- BaBi2SnS6 (space group R3, No. 146): ML-r2SCAN+rVV10 DOS effective mass md* of the conduction band 2.1 mₑ
- Sr2Sc2Ge2O (space group I4/mmm, No. 139): ML-r2SCAN+rVV10 crystal binding energy relative to isolated atoms 5.0 eV atom⁻¹
- CsRb2KV2O7 (space group C2/m, No. 12): ML-r2SCAN estimated volume deformation potential of the band gap aV -0.4 eV
- SnMo2O8 (space group P21/c): ML-r2SCAN optical birefringence 0.16
- BaCuAgAs2 (space group I-4m2, No. 119): ML-r2SCAN V/N 22 Å3/atom
- Na3Gd2TiPo5MoO5 (space group Pnma, No. 62): ML-r2SCAN+rVV10 lowest energy among non-FM spin configurations, referenced to FM -7 meV per magnetic atom
- CaLa3SbTe4 (space group C2221, No. 20): ML-r2SCAN volumetric mass density 5.8 g/cc
- V2S3 (space group P21/m, No. 11): ML-r2SCAN elastic stiffness constant C11 126 GPa